A fitted model's guesses for known or invented materials.

When a Re/AlGaAs₂(001) stack is calculated with ML-r2SCAN meta-GGA, the energy per unit interface area is 1.64 J/m². When amorphous B22H32C46 at 1.514 g/cm³ is calculated with ML-r²SCAN+rVV10 (remark: a learned potential made the glass), the formation energy per atom (E_form) is 0.20 eV/atom. We ran ML-r²SCAN with HSE06's shift on a-Sn₀.₄₁Si₀.₂Te₀.₂₉Se₀.₁ (remark: a learned potential made the glass; this method failed a lab check) and found that its estimated Tauc bandgap E_g is 0.43 eV. We ran ML-r2SCAN meta-GGA on ThSi₂N₄ [Pnma] and found that its electronic contribution to the dielectric constant from r2SCAN is 6.05.